Estimates from a network trained on simulations for possibly hypothetical materials (not simulated directly)

A neutral Y vacancy defect (Vac_Y) in Ag2O4Y [I4_1/a] (Y-rich conditions) was studied in ML-DFT-r2SCAN, where its net moment change equals 1.3 μB.

A neutral Co vacancy defect (Vac_Co) in B2C2Co2TaY [C2] (Co-rich conditions) was studied in ML-DFT-r2SCAN, where its net moment change equals 0.0 μB.